Estimated by a model fitted to DFT

Formula & Space group & System & Theory & Result \\
\hline
rutile TiO2 & P42/mnm & Hf on Ti's site next to Si on O's site & ML-hybrid DFT (HSE06) & association energy (isolated defects minus complex) for Fermi level in the middle of the gap 0.13 eV \\
ZnO (zinc oxide) & - & Sr-Ag pair (Sr_Zn–Ag_Zn) & ML-predicted hybrid DFT (HSE06) & association energy (isolated defects minus complex) for Ag_Zn (q = -1) + Sr_Zn (q = 0) → (Ag_Zn–Sr_Zn) (q = -1) 0.04 eV \\
polar orthorhombic hafnium oxide & Pca21 & Ta-In pair (Ta_Hf–In_Hf) & ML-predicted hybrid DFT (HSE06) & association energy (isolated defects minus complex) for In_Hf (q = -1) + Ta_Hf (q = -2) → (In_Hf–Ta_Hf) (q = -3) -0.1 eV \\
α-quartz silica & - & Fe-C pair (Fe_i–C_O) & surrogate hybrid DFT (HSE06) & association energy (isolated defects minus complex) for C_O (q = 0) + Fe_i (q = 0) → (C_O–Fe_i) (q = 0) 2.74 eV \\
diamond cubic Si & Fd-3m & H on Si's site next to interstitial H & estimated hybrid DFT (HSE06) & association energy (isolated defects minus complex) for neutral defects 2.55 eV \\
α-alumina & R-3c & Al-La pair (Al_i–La_Al) & ML-hybrid DFT (HSE06) & association energy (isolated defects minus complex) for La_Al (q = 0) + Al_i (q = +3) → (La_Al–Al_i) (q = +3) 0.66 eV \\
monoclinic ZrO2 & P21/c & C on Zr's site next to Ta on Zr's site & ML-hybrid DFT (HSE06) & association energy (isolated defects minus complex) for C_Zr (q = -3) + Ta_Zr (q = 0) → (C_Zr–Ta_Zr) (q = -3) 1.05 eV \\
α-quartz germanium dioxide & P3121 & Y-Lu pair (Y_Ge–Lu_Ge) & estimated hybrid DFT (HSE06) & association energy (isolated defects minus complex) for Lu_Ge (q = -1) + Y_Ge (q = 0) → (Lu_Ge–Y_Ge) (q = -1) 0.77 eV \\
HfZrO4 & Pc & Fe on Hf's site next to Mg on Hf's site, an ordered alloy & ML-predicted hybrid DFT (HSE06) & association energy (isolated defects minus complex) for Fermi level in the middle of the gap -0.17 eV \\
bixbyite yttrium oxide & - & Cl-F pair (Cl_i–F_O) & surrogate hybrid DFT (HSE06) & association energy (isolated defects minus complex) for F_O (q = +1) + Cl_i (q = 0) → (F_O–Cl_i) (q = +1) 0.3 eV \\
beta-silicon nitride & - & P-I pair (P_Si–I_N) & estimated hybrid DFT (HSE06) & association energy (isolated defects minus complex) for Fermi level at the conduction band minimum 1.83 eV \\
zircon-type hafnium silicate & - & Zr-F pair (Zr_Si–F_O) & ML-estimated hybrid DFT (HSE06) & association energy (isolated defects minus complex) for F_O (q = -1) + Zr_Si (q = 0) → (F_O–Zr_Si) (q = -1) 0.74 eV \\
InP (indium phosphide) & - & Na-As pair (Na_i–As_In) & surrogate hybrid DFT (HSE06) & association energy (isolated defects minus complex) for neutral defects 0.37 eV \\
4H-silicon carbide & - & Pd-B pair (Pd_C–B_C) & ML-hybrid DFT (HSE06) & association energy (isolated defects minus complex) for Fermi level at the conduction band minimum -0.46 eV \\
AlN (aluminum nitride) & - & Ni-Mg pair (Ni_i–Mg_Al) & ML-estimated hybrid DFT (HSE06) & association energy (isolated defects minus complex) for Fermi level in the middle of the gap 0.74 eV \\